# Learned estimates of DFT results for materials that may not exist

[ML-r2SCAN+U] Sc3VGaHO8 [P1]: lead of parallel spins over the best other order = -1 meV per magnetic atom
[ML-r²SCAN] tetragonal Ni₂RbAs₂ [I4/mmm]: density = 5.58 g/cm³
[ML-r2SCAN+rVV10] triclinic C₁₀H₁₀N₄SeS [P1̄]: bulk over shear modulus = 2.45
[ML-r2SCAN+U shifted to the HSE06 gap] monoclinic CrMnLi₂O₆ [P2₁/c]: birefringence at long wavelengths = 0.099
[ML-r²SCAN] orthorhombic BaB₅O₇F₃ [Cmc2₁]: highest polar longitudinal frequency = 1524 cm-1
[ML-r²SCAN] CaLaTcN4 [P21/m]: r2SCAN gap without the coupling = 2.11 eV
[ML-r²SCAN] orthorhombic Ni₂CaAs₂ [Immm]: unscreened plasma energy of free electrons = 4.44 eV
[ML-r2SCAN shifted to the HSE06 gap] monoclinic CaAl₂H₈ [P2/c]: Abbe number = 25.4
[ML-r2SCAN+rVV10] N24H14 [P21/c]: cohesive energy = 3.80 eV/atom
[ML-r2SCAN+rVV10] monoclinic BiO₈Os₂ [P2₁/c]: predicted band gap with spin-orbit coupling = 0.03 eV
[ML-r²SCAN] hexagonal In₃Au₂PtSn₃ [P6̄2m]: lowest plasmon = 12.3 eV
[ML-r²SCAN] trigonal Pb₂Y₅B₈ [P3̄m1]: interband ε2 (5 eV) = 7.99
[ML-r²SCAN] tetragonal GaNi₄Ba₂As₃ [P4̄m2]: resistivity times mean free path = 14.2 ×10⁻¹⁶ Ω m²
[ML-r²SCAN] cubic Pd₆Ca₅Si₆ [Im3̄m]: wavelength (dip in reflectance) = 560 nm
[ML-r²SCAN] tetragonal YLa₄ON₄ [I4/m]: universal anisotropy index = 0.032
[ML-r²SCAN] tetragonal TaIr₅As₄ [P4/mmm]: absorption of a small sphere in water (400 to 700 nm) = 11.4 μm²/μm³
[ML-r2SCAN+U] RbTl2Ni2F7 [I4/mmm]: vibrational free energy (600 K) = -151 meV/atom
[ML-r²SCAN] Ta2Nb2Pd [Fmmm]: Young's modulus = 136 GPa
[ML-HSE] monoclinic CuKCsSiTe₄ [C2/c]: density = 4.23 g/cm³
[ML-r²SCAN] tetragonal Ni₃Au₅GeSi [P4/nmm]: size of the spin polarisation at Fermi level = 2.2 %
[ML-r2SCAN with spin–orbit coupling] tetragonal Lu₃YCs₄O₁₆ [I4₁/a]: conduction spin splitting coefficient α = 0.0000 eV Å
[ML-r²SCAN] tetragonal Ta₂Te₄As₃Pd₆ [I4mm]: interband ε2 (1.25 eV) = 21.0
[ML-r²SCAN] tetragonal In₂Cu₂PtPdHf₂ [P4̄m2]: interband ε2 (0.75 eV) = 13.0
[ML-r²SCAN] tetragonal Co₂Ir₅ [I4/mmm]: resistivity times mean free path along worst axis = 15.6 ×10⁻¹⁶ Ω m²